monolayer α-In2Se3 (tetrahedral In down)/NbN(100) | ML-r2SCAN+rVV10 with HSE06 band edges (remark: this method failed a lab check) | Schottky barrier Φn 0.0 eV
monolayer MoSSe (Se side down)/Cd(10-10) | ML-r2SCAN+rVV10 with HSE06 band edges (remark: this method failed a lab check) | Schottky barrier Φn 0.7 eV
monolayer PbI2 on Ag(110) | ML-r2SCAN+rVV10 with HSE06 band edges (remark: this method failed a lab check) | Schottky barrier Φn -0.3 eV
monolayer GaS/TaN(100) | ML-r2SCAN+rVV10 with HSE06 band edges (remark: this method failed a lab check) | Schottky barrier Φn 0.7 eV
monolayer BiOBr on VSe2 | ML-r2SCAN+rVV10 with HSE06 band edges (remark: this method failed a lab check) | Schottky barrier Φn 0.3 eV
monolayer GaSe/Hf(10-10) | ML-r2SCAN+rVV10 with HSE06 band edges (remark: this method failed a lab check) | Schottky barrier Φn 1.8 eV
monolayer SnS2/Zn(10-10) | ML-r2SCAN+rVV10 with HSE06 band edges (remark: this method failed a lab check) | Schottky barrier Φn 0.2 eV
monolayer antimonene/NiSi2(111) | ML-r2SCAN+rVV10 with HSE06 band edges (remark: this method failed a lab check) | Schottky barrier Φn 0.9 eV